Machine-learning estimates, not calculations

* SiC [P63mc], S migration by the vacancy mechanism, 4H, on C's site, paired with a vacancy of C, charge +1: ML-predicted hybrid DFT (HSE06) migration barrier 4.3 eV